# Predictions of a model fitted to DFT (not first-principles results)

Compound  Symmetry  Method  Electron DOS mass m_de [m0]
Br6PuRb3  P2_1/c  ML-r2SCAN+U  19.5